formula; symmetry; case; functional; remark; result
BaRhAgGe; P4/nmm; -; ML-r2SCAN; -; mean sound speed 2.0 km/s
tetragonal MgNi₄Al; No. 84; -; ML-r2SCAN; -; hydrostatic bulk modulus 157 GPa
monoclinic V₂Te₃P₃; No. 6; -; ML-r2SCAN+rVV10 and r2SCAN; -; hole polaron mass 1.0 m_e
Y5AuGa2; I4/mcm; -; ML-r2SCAN; -; elastic constant (C33) 79 GPa
TlCuPS3; P21/c; at 300 K; ML-r2SCAN; -; lattice thermal conductivity in 100 nm grains 0.38 W/(m K)
cubic FeSi (iron monosilicide); No. 221; neutral vacancy on the Fe sublattice, iron chemical potential at its upper limit; ML-r2SCAN; -; unrelaxed formation energy 1.1 eV
tetragonal La₂Ir₄BiGe₃; No. 115; -; ML-r2SCAN; -; reflectance (450 nm) 44 %
monoclinic CaSmMgNbO₆; No. 14; temp. 300 K; ML-r2SCAN; -; frequency below which heat is carried (90%) 186 cm-1
orthorhombic Ba₆Mg₂Bi; No. 58; -; ML-r2SCAN+rVV10; -; interband ε2 (5 eV) 2.7
tetragonal Ca₄P₂Te; No. 122; -; ML-r2SCAN and r2SCAN+rVV10; -; ionic permittivity 10
Ca3V4Pb24S13O34; I41/amd; -; ML-r2SCAN shifted to the HSE06 gap; -; refractive index at 589 nm 2.6
orthorhombic Ca₂NiS; No. 63; -; ML-r2SCAN; -; magnetisation 0.01 T
hexagonal Ba₅TiCoIO₁₂; No. 189; -; ML-r2SCAN; -; reflectance below the gap 0.12
glassy Al₀.₄₂Si₀.₃₂Hf₀.₂₆O₁.₇₉; -; -; ML-r2SCAN+rVV10; a learned potential made the glass; mean coordination of the cations 4.8
orthorhombic SrTi₂N₃; No. 71; -; ML-r2SCAN; -; states at Fermi level with spin-orbit coupling 0.35 per eV per atom
melt-quenched amorphous Co₀.₆₉Hf₀.₁₃Nb₀.₁₂As₀.₀₆; -; -; ML-r2SCAN; a learned potential made the glass; mean coordination 12
rhombohedral HfTe₃O₈; No. 160; -; ML-HSE06, of the electrons alone, at long wavelengths; -; birefringence 0.10
C13H9CdNO4; C2/c; -; ML-r2SCAN+rVV10 shifted to the HSE06 gap; -; onset of direct absorption at 1 per μm 4.6 eV
orthorhombic NaO₃ (sodium ozonide); No. 44; -; ML-r2SCAN and HSE06; -; largest longitudinal e 0.2 C/m²
cubic Ni₆ZnAl; No. 225; -; ML-r2SCAN; -; sunlight absorbed by an opaque piece 32 %
orthorhombic ZnB₃As₃Se(211); No. 40; -; ML-r2SCAN; -; filled surface states above valence top 0.21 eV
rhombohedral Y₂₁Zr₁₄Nb₃Fe₁₄N₂₃; No. 166; -; ML-r2SCAN; -; elastic constant (C11) 272 GPa
rhombohedral Ca₄In₃PbAu₈; No. 160; -; ML-r2SCAN; -; interband ε2 (0.5 eV) 109
tetragonal LiNiAsO₄; No. 91; -; ML-r2SCAN+U; -; elastic constant (C66) 58 GPa
cubic Y₂Pt₂S₇; No. 227; -; ML-r2SCAN; -; volume 20 Å³/atom
hexagonal RbZnBe₃F₉; No. 188; -; ML-r2SCAN+SOC; -; r2SCAN gap with the coupling 7.0 eV
Zr2AgAl3; Cm; -; ML-r2SCAN; -; elastic constant (C66) 84 GPa
trigonal Ba₉Ga₂₁Ag₈; No. 156; -; ML-r2SCAN; -; hydrostatic bulk modulus 45 GPa
tetragonal LuOAt; No. 129; -; ML-GW (G0W0@r2SCAN); -; predicted least direct gap 4.2 eV
cubic NaPb₃RuO₆; No. 216; -; ML-r2SCAN; -; mean field temperature 36 K
SrGeTeO6; R3m; -; ML-r2SCAN; -; Debye temperature of the mean phonon frequency 762 K
monoclinic RbNbS₃; No. 14; temp. 300 K; ML-r2SCAN; -; tunnelling percent of conductivity 28